Au2RuY8 (space group Cmcm, orthorhombic) was studied in ML-r2SCAN meta-GGA, where its estimated band-gap energy equals 0.00 eV. S migration by the interstitial mechanism in Ba2Y2S5 (space group Cmcm) (path: the easiest) was studied in ML-HSE06 on a learned potential's paths, where its migration energy ΔEm equals 0.61 eV. Within ML-r2SCAN with HSE06's shift, tin magnesium oxide glass (Sn0.78Mg0.22O1.78) (remark: a learned potential made the glass; this method failed a lab check) is found to have an estimated Eg (Tauc) of 2.48 eV. Si-Te-O glass (cation ratio Si:Te = 73:27) was studied in ML-r2SCAN+rVV10 (remark: a learned potential made the glass), where its Young's modulus equals 56 GPa. Eu on Sb's site in YSb3O9 (space group P21/m) was studied in ML-r2SCAN with HSE06 band edges (remark: further charges may be stable), where its acceptor ionization energy (0/-1) equals 1.88 eV. amorphous Al90P10 oxide was studied in ML-r2SCAN+rVV10 (remark: a learned potential made the glass), where its ΔEf equals -3.13 eV per atom. C14H9Cl2O (space group P-1, triclinic) was studied in ML-r2SCAN+rVV10, where its CBM effective mass equals 4.9 m0. Within ML-r2SCAN+rVV10 with HSE06 band edges, the MgF2(110) (rutile type)–Pd(001) interface is found to have an n-SBH of 3.41 eV.